A machine-learned model estimated all of the following values to approximate the stated functional; they are not calculations or measurements. Some random noise has been added.

When the Br-on-N substitution in the first coordination shell of an interstitial vanadium atom in bulk hexagonal BN is treated with ML-HSE06, the binding energy (separated minus paired, all defects neutral) is about 2.1 eV.
For reference, the ML-HSE06 binding energy for the Sb-on-O substitution immediately neighbouring a single H atom replacing O in fluorite CeO2 (remark: all defects neutral) is -0.1 eV.
Q: What is the ML-HSE06 defect-pair binding energy for the 1NN complex of Mo on the Ge sublattice with B at an interstitial site in Ge (remark: all defects neutral)? A: about 2.1 eV.
Method: ML-r2SCAN+rVV10; property: relaxed work of adhesion; structure: a film of Ru(0001) on baddeleyite-type HfO2(-111) with a sheet density of 1.1e15 S atoms per cm² at the interface (remark: this method failed a lab check: a work of adhesion's change between two substrates); value: about 0.6 J/m².
Based on ML-r2SCAN+rVV10, the relaxed interfacial work of separation for the In(101)/aluminium diboride-type ScB2(10-11) interface with 0.33 ML of Cl (remark: this method has passed no lab check, and failed one on pairs that react) is estimated at about 0.89 J/m2.
Within the ML-HSE06 approximation, the pair binding energy (energy of the isolated neutral defects minus that of the neutral pair) for Zr substituting for Si in the first coordination shell of an extra Pd atom between lattice sites in SiGe, ordered as zinc blende (the real alloy is random) takes the value 1.5 eV.
